Estimated by a model fitted to DFT

Pm-3m TmTl(111) on top of P-3m1 CaMg2Bi2(0001) by ML-r2SCAN+rVV10 (remark: this method failed a lab check: work of separation) -> separation work 1.26 J m-2
I41md NbP(001) on top of P-3m1 SrMg2Bi2(10-11) by ML-r2SCAN+rVV10 (remark: this method failed a lab check: work of separation) -> separation work 1.86 J m-2
Fe(110)–Sn-terminated Ti2SnC(0001) interface by ML-r2SCAN+rVV10 (remark: this method has passed no lab check, and failed one on pairs that react) -> ideal work of separation (W_sep) 3.39 J m-2
Ni(001) on Ta2O5(111) (B-type pentoxide structure) by ML-r2SCAN+rVV10 (remark: this method failed a lab check: a work of adhesion's change between two substrates) -> ideal work of separation (W_sep) 1.66 J m-2